ScNi contact to β-Ga₂O₃(100) | ML-r²SCAN with HSE06 band edges (remark: this method failed a lab check) | hole barrier: 4.20 eV